formula & symmetry & method & ΔE to next CB (same spin) [eV] \\
\hline
CoCs6F8 & R-3m, No. 166 & ML-r²SCAN+U & 0.1 \\
C22H32CoP2O10 & P1, No. 1 & ML-r²SCAN+rVV10 & 1.3 \\
GdNi2O4 & C2/c, No. 15 & ML-r²SCAN+U & 0.1 \\
Ca14CuNiO16 & P4/mmm, No. 123 & ML-r2SCAN & 2.9 \\